Within ML-r²SCAN+rVV10, In2TeSIBr (P3m1) (at 300 K) is found to have a lattice thermal diffusivity of 1.2 mm²/s.
orthorhombic U3NbO7 (#63) was studied in ML-r²SCAN+U, where its volume equals 14 Å³/atom.
Within ML-DFT-r2SCAN, rhombohedral MgAl2SiN4 (#166) is found to have a cohesive energy of 5.4 eV/atom.
trigonal LuGeSbO6 (#163) was studied in ML-DFT-r2SCAN, where its electron mass (in the ab plane) equals 0.4 m_e.
Sc2MgZr5 (Amm2) was studied in ML-DFT-r2SCAN, where its sunlight absorbed by an opaque piece equals 38 %.
tetragonal SrSn2O3 (#141) (for T = 300 K) was studied in ML-DFT-r2SCAN, where its frequency below which heat is carried (50%) equals 36 cm-1.
orthorhombic LaPa7O19 (#40) was studied in ML-DFT-r2SCAN, where its strongest infrared line's intensity equals 6956 km/mol.
Within ML-DFT-r2SCAN, orthorhombic BaPtGa3 (#63) is found to have a permittivity at 633 nm (ε2) of 17.